According to ML-r²SCAN+rVV10 with HSE06 band edges, hexagonal K₃As(0001)/orthorhombic Si₂N₂O(110) has a band offset VBM(film) − VBM(substrate) of 2.87 eV.
At the ML-r²SCAN+rVV10 with HSE06 band edges level, orthorhombic BaCu₂Se₂(001)/orthorhombic YCrO₃(001) shows a band offset VBM(film) − VBM(substrate) of 1.61 eV.
At the ML-r²SCAN+rVV10 with HSE06 band edges level, orthorhombic SnS(100)/monoclinic Ga₂Se₃(010) shows a band offset VBM(film) − VBM(substrate) of 0.44 eV.
According to ML-r²SCAN+rVV10 with HSE06 band edges, orthorhombic Ag₂O₃(110)/hexagonal MoTe₂(0001) has a band offset VBM(film) − VBM(substrate) of -0.96 eV.